{"formula": "AlSb(110) contacted by NbGa3(112)", "xc": "ML-r2SCAN+rVV10 with HSE06 band edges", "remark": "this method failed a lab check", "electron barrier [eV]": 0.92}
{"formula": "Ca16Ti7SnO32", "sg": "C2", "case": "(10-1) surface", "xc": "ML-r2SCAN", "surface energy [J/m2]": 1.07}